Estimates from a network trained on simulations for materials that may not exist (not simulated directly)

At the ML-r2SCAN+rVV10 level, amorphous Si24S60Se16 (remark: a learned potential made the glass) shows a Young modulus of 11 GPa.
According to ML-r2SCAN, SmPdSi2 in P-62m has a Drude plasma energy ħΩ_p of 4.0 eV.
According to ML-r2SCAN and r2SCAN+rVV10, CuAlBr4 in P-42c has a static dielectric constant κ of 4.8.
According to ML-r2SCAN, Zn7BeIn8Al8O32 in Fmm2 has an estimated energy band gap of 2.4 eV.
According to an ML model of a dielectric-dependent hybrid + SOC, the junction between LaInO3 and SrZrO3, strained to LaGaO3 (001) (remark: this method failed a lab check) has a valence band lineup (LaInO3 measured from SrZrO3) of 0.7 eV.
According to ML-HSE06, Mn3Nb in I4/mmm has an estimated energy band gap of 0.0 eV.
According to ML-RPBE, the (11-20) surface of ErAgSn in P63mc has a ΔE_O (RPBE) of -2.1 eV.
At the ML-r2SCAN level, Pr2Ti2O5S2 (101) in I4/mmm shows a surface formation energy of 0.9 J m⁻².
According to ML-r2SCAN+rVV10 with HSE06 band edges, cubic ZrRh3 (111)/NaCl-type NdN (100) (remark: this method failed a lab check; 4f levels left out) has a φ_Bn of -0.3 eV.
At the ML-r2SCAN+rVV10 level, Zr3S (111) in P42/n shows a work function of 3.5 eV.
According to an ML model of the study of adsorption in HSE06+D4 (starting from r2SCAN's structures), VB2 (10-11) in P6/mmm has an O adsorption energy (HSE06+D4) of -1.0 eV.
At the ML-r2SCAN level, the (010) surface of Si2B11As in Cm shows an ionization potential of 5.1 eV.
At the ML-r2SCAN level, the (116) surface of ZrTa2Pd9 in I4/mmm shows a work function of 4.6 eV.
According to ML-HSE06, an O self-interstitial in K3Li3BeO4 in P-1 (remark: further charges may be stable) has an ε(+1/0) − E_v of 0.4 eV.
At the ML-HSE06 level, Ca3Mg4ZnO8 in Imm2 shows a heat of formation of -2.6 eV per atom.
According to ML-r2SCAN, crystalline Ru3Pt on amorphous Al2O3 (remark: a learned potential made the glass) has a work of adhesion W_ad for rigid separation of 1.3 J m⁻².